Surrogate-model predictions

Within estimated r2SCAN+rVV10, the VSi-terminated trivanadium silicide (001)/yttrium (0001) interface (remark: this method has passed no lab check, and failed one on pairs that react) is found to have a work of separation (WoS) of 3.31 J/m². Within estimated r2SCAN+rVV10, Pnma SrNbO3(010) on Pm-3m LaMg(100) is found to have a work of interfacial separation of 2.88 J/m². Within estimated r2SCAN+rVV10, the magnesium carbonate (101̄4)/yttrium (0001) interface (remark: this method failed a lab check: a work of adhesion's change between two substrates) is found to have a work of separation (WoS) of 0.82 J/m². Within estimated r2SCAN+rVV10, the B-terminated ditungsten boride (001)/lead (001) interface (remark: this method has passed no lab check, and failed one on pairs that react) is found to have a work of separation (WoS) of 1.43 J/m². Within estimated r2SCAN+rVV10, R-3m PtCoO2(0001) on I4/mcm TlSe(100) (remark: this method failed a lab check: work of separation) is found to have a work of interfacial separation of 2.6 J/m². the LaPt₂ (100)/NbRh₃ (100) interface was studied in estimated r2SCAN+rVV10, where its work of interfacial separation equals 4.1 J/m². Within estimated r2SCAN+rVV10, the NbGa₃ (101)/trigonal germanium dioxide (101̄1) interface (remark: this method failed a lab check: work of separation) is found to have a work of interfacial separation of 2.12 J/m². R-3 MgPdF6(01-12) on P4/nmm SrTiN2(001) was studied in estimated r2SCAN+rVV10, where its work of interfacial separation equals 2.1 J/m². the molybdenum disilicide (110)/cerium (111) interface was studied in estimated r2SCAN+rVV10 (remark: this method has passed no lab check, and failed one on pairs that react), where its work of separation (WoS) equals 2.93 J/m². Within estimated r2SCAN+rVV10, the YNi₂ (110)/platinum (110) interface is found to have a work of interfacial separation of 5.07 J/m². Within estimated r2SCAN+rVV10, Pm-3n Mo3Ge(111) on Pmmn Ag3Sn(100) is found to have a work of interfacial separation of 2.83 J/m². Pm-3m ScPt3(100) on P21/c MoO2(010) was studied in estimated r2SCAN+rVV10, where its work of interfacial separation equals 2.34 J/m². Within estimated r2SCAN+rVV10, I4/mmm Y2BiO2(101) on Fm-3m Co2FeSi(111) is found to have a work of interfacial separation of 2.46 J/m². Within estimated r2SCAN+rVV10, the iridium (100)/TmTl (110) interface is found to have a work of interfacial separation of 4.36 J/m². Fm-3m Pd(100) on P63/mmc Nb2AlC(0001) was studied in estimated r2SCAN+rVV10, where its work of interfacial separation equals 5.74 J/m². Within estimated r2SCAN+rVV10, the molybdenum disilicide (001)/CsHgF₃ (110) interface (remark: this method failed a lab check: work of separation) is found to have a work of interfacial separation of 2.58 J/m².